Machine-learning estimates, not calculations

Within ML-predicted r2SCAN+rVV10, the HoS (100) (Fm-3m)/Au (100) (Fm-3m) interface is found to have a work of separation of 2.01 J/m².

Within ML-predicted r2SCAN+rVV10, Pm-3m ScAl3(100) on Fm-3m SrSe(100) (remark: this method failed a lab check: work of separation) is found to have a work of separation of 0.5 J/m².

Within ML-predicted r2SCAN+rVV10, Pm-3m CoAl(110) on P63/mmc Pt2Si3(0001) is found to have a work of separation of 2.94 J/m².

Within ML-predicted r2SCAN+rVV10, the ZrNi3 (10-11) (P6_3/mmc)/Zr (10-10) (P6_3/mmc) interface is found to have a work of separation of 4.93 J/m².

the LaOF (101) (P4/nmm)/RbLuSe2 (0001) (R-3m) interface was studied in ML-predicted r2SCAN+rVV10, where its work of separation equals 0.25 J/m².

the FeP2 (101) (Pnnm)/OsP2 (101) (Pnnm) interface was studied in ML-predicted r2SCAN+rVV10, where its work of separation equals 3.92 J/m².

Within ML-predicted r2SCAN+rVV10, the PdHg (101) (P4/mmm)/Ta2C (10-10) (P-3m1) interface is found to have a work of separation of 3.94 J/m².

Within ML-predicted r2SCAN+rVV10, the Bi (01-12) (R-3m)/Si (111) (Fd-3m) interface (remark: this method failed a lab check: work of separation) is found to have a work of separation of 1.82 J/m².

Within ML-predicted r2SCAN+rVV10, the AcH2 (111) (Fm-3m)/Pt3Te4 (0001) (R-3m) interface is found to have a work of separation of 1.79 J/m².

Within ML-predicted r2SCAN+rVV10, the HgPo (100) (Fm-3m)/InTe (111) (Fm-3m) interface is found to have a work of separation of 0.9 J/m².

Within ML-predicted r2SCAN+rVV10, the Lu2SiO5 (10-1) (C2/c)/KCl (100) (Fm-3m) interface is found to have a work of separation of 0.75 J/m².

Within ML-predicted r2SCAN+rVV10, the HfO2 (001) (Pbca)/Li3Sb (110) (Fm-3m) interface is found to have a work of separation of 1.36 J/m².

Fm-3m Pt(110) on Pm-3m Na3OCl(110) was studied in ML-predicted r2SCAN+rVV10 (remark: this method failed a lab check: work of separation), where its work of separation equals 1.32 J/m².

Within ML-predicted r2SCAN+rVV10, Im-3m Ta(110) on Pm-3m FeNi3(110) is found to have a work of separation of 4.84 J/m².

Within ML-predicted r2SCAN+rVV10, the Mg2NF (001) (I4_1/amd)/MgF2 (100) (P4_2/mnm) interface is found to have a work of separation of 0.95 J/m².

the TaNi2 (110) (I4/mmm)/Ti2InN (0001) (P6_3/mmc) interface was studied in ML-predicted r2SCAN+rVV10, where its work of separation equals 4.86 J/m².